## tetragonal potassium tin bromide (K<sub>2</sub>SnBr<sub>4</sub>) [P4/mmm], at 300 K
ML-r²SCAN+rVV10 results
percent of lattice heat conduction due to interband phonon tunneling: 26.3

## Tm3Ga5O12 [Ia-3d], at 300 K
ML-r2SCAN results
percent of lattice heat conduction due to interband phonon tunneling: 13.0

## tetragonal ordered Ca<sub>2</sub>Ge<sub>0.5</sub>Si<sub>0.5</sub> [P4/mmm], at 300 K
ML-r2SCAN results
percent of lattice heat conduction due to interband phonon tunneling: 4.3

## Zn2(AsO4)(OH) [P-1], at 300 K
ML-r2SCAN results
percent of lattice heat conduction due to interband phonon tunneling: 12.3

## CuInGa4S8 [R3m], at 300 K
ML-r2SCAN results
percent of lattice heat conduction due to interband phonon tunneling: 8.6

## Pb3Sc2PtO9 [P63mc], at 300 K
ML-r²SCAN+U results
percent of lattice heat conduction due to interband phonon tunneling: 33.5

## PuOBr [P4/nmm], at 300 K
ML-r²SCAN+U results
percent of lattice heat conduction due to interband phonon tunneling: 2.1

## hexagonal barium manganese bismuth oxide (Ba<sub>2</sub>Mn<sub>2</sub>Bi<sub>2</sub>O) [P6<sub>3</sub>/mmc], at 300 K
ML-r²SCAN+rVV10 results
percent of lattice heat conduction due to interband phonon tunneling: 1.9